Task: estimate the ML-r²SCAN result for trigonal Ba1 Ge1 H1 Y1 in P3m1, #156.
Answer: gap slope with pressure -15 meV/GPa

Q: What does ML-r2SCAN+U give for monoclinic Cu1 O12 V4 Zn1 in C2, #5?
A: The gap slope with pressure is -13 meV/GPa.

Q: What does ML-r2SCAN+U give for olivine-type MgMnGeO4?
A: The gap slope with pressure is -6 meV/GPa.

Q: What does ML-r²SCAN give for monoclinic B2 Ba1 P2 in P2_1/m, #11?
A: The gap slope with pressure is -17 meV/GPa.

Q: What does ML-r2SCAN+rVV10 give for Mg5O4(OH)F in P-3m1?
A: The gap slope with pressure is 56 meV/GPa.

Task: estimate the ML-r2SCAN+U result for monoclinic Ba1 O25 Pb6 Sc4 V4 in P2_1/m, #11.
Answer: gap slope with pressure -9 meV/GPa

Task: estimate the ML-r²SCAN result for orthorhombic B1 Ba3 O9 Pb2 V1 in Pmmm, #47.
Answer: gap slope with pressure -64 meV/GPa

Task: estimate the ML-r2SCAN+rVV10 result for tetragonal K1 P2 S6 Sc1 in P-4, #81.
Answer: gap slope with pressure -13 meV/GPa